Learned estimates of DFT results for known or invented materials.

With ML-r2SCAN with HSE06 band edges, we obtain for the interface between Hf₃Ge₂ and β-Ga₂O₃(100) (remark: this method failed a lab check) an electron injection barrier of 0.13 eV.